Surrogate-model predictions

crystal	symmetry	case	theory	remark	result
BeO	P63mc	Na(Be) diffusing via V(Be), q = -3, wurtzite	ML-HSE06	-	migration barrier 2.23 eV
2H-WS2	P63/mmc	substitutional Se on the S site and a single Nb atom replacing W on neighbouring sites	surrogate HSE06	-	binding energy (positive if they attract) (between neutral defects) -0.06 eV
Ga2O3	-	La_Ga–V_Ga pair in the -3 charge state, β-phase	ML-predicted HSE06	-	long-range migration barrier 2.32 eV
zinc-blende InP	-	Sb on In's site next to Si on In's site	ML-HSE06	shallow levels aren't counted	transition level above valence band (+3/+2) 0.54 eV
β-Si3N4	P63/m	Fe substituting for Si in the first coordination shell of the K_i defect	ML-HSE06	shallow levels aren't counted	+1/0 ionization level above the VBM 0.59 eV
Hf0.5Zr0.5O2 in hafnia's polar orthorhombic form, with Hf and Zr in alternate (001) planes	-	Sc at a Hf site beside P at a Hf site	estimated HSE06	-	binding energy (positive if they attract) (P_Hf(-1) + Sc_Hf(-1) → P_Hf–Sc_Hf(-2)) 0.04 eV
wurtzite GaN	-	substitutional carbon impurity at the gallium site complexed with a vanadium interstitial	estimated HSE06	-	binding energy E_b (C_Ga[+1] + vanadium_i[+1] -> (C_Ga–vanadium_i)[+2], positive if bound) 1.76 eV
silicon	-	Mn interstitial in charge state -1	ML-estimated r2SCAN	-	migration barrier 0.74 eV
baddeleyite (ZrO2)	-	N_O-O_i complex	ML-predicted HSE06	-	binding energy (positive if they attract) (N_O(+4) + O_i(+1) → N_O–O_i(+5)) 1.87 eV
wurtzite AlN	P63mc	Cl on N's site next to Ga on Al's site	surrogate HSE06	-	binding energy (positive if they attract) (between neutral defects) 0.67 eV
germanium	-	C substituting for Ge adjacent to one O atom in place of a host Ge atom	ML-estimated HSE06	-	complex binding energy for total charge +1 0.79 eV
hexagonal La2O3	P-3m1	sulfur substituting for oxygen next to interstitial cobalt	ML-HSE06	-	energy gain upon S_O(+2) + Co_i(+3) → S_O–Co_i(+5) -0.28 eV